Rough figures, taken from calculations and perturbed at random.

Applied to a silicon-site vacancy (V(Si)) in hafnon (hafnium silicate) (remark: v_Si(+2) can rearrange into a lower defect; the host may rearrange around v_Si(+2); v_Si(0) can rearrange into a lower defect; v_Si can rearrange into a lower defect), approximate PBE0 gives the transition level (0/+2) above E_v as about 0.52 eV.
Method: approximate HSE; property: transition level (-4/-2) above E_v; structure: the germanium-vacancy pair (Ge(Y)–V(Y)) in C-type yttrium oxide (remark: Ge_Y–v_Y(-4) may not be converged); value: 4.78 eV.
Our approximate HSE estimate of the triple donor level (+2/+3) above E_v for the nitrogen-titanium pair (N(O)–Ti(In)) in bixbyite indium oxide is about 1.4 eV.
If approximate HSE is used for the carbon-oxygen pair (C(B)–O(N)) in h-boron nitride (P6₃/mmc, No. 194), the resulting donor level (0/+1) above E_v is 2.59 eV.
Going by approximate r²SCAN, the transition level (-2/0) above E_v for Ge on Al's site next to interstitial N in wurtzite AlN (P63mc) should be about 3.9 eV.
For Sn on In's site next to a vacancy of Ga in InGaZnO4 (P2/m, an ordered alloy) (remark: Sn_In–v_Ga(+3) can rearrange into a lower defect; the host may rearrange around Sn_In–v_Ga(+3); Sn_In–v_Ga(+2) can rearrange into a lower defect; the host may rearrange around Sn_In–v_Ga(+2)), the triple donor level (+2/+3) above E_v at the approximate HSE level of theory is 0.26 eV.
System: the indium-magnesium pair (In(Ga)–Mg(Ga)) in monoclinic gallium oxide; functional: approximate PBE0; acceptor level (-1/0) above E_v: about 0.9 eV.
